# Machine-learning estimates for known or invented materials (not calculations)

formula, theory, remark, ΔE_form [eV atom⁻¹]
melt-quenched amorphous Si₀.₅₈Mg₀.₃₄Ti₀.₀₈O₁.₆₆, ML-DFT-r2SCAN, a learned potential made the glass, -2.94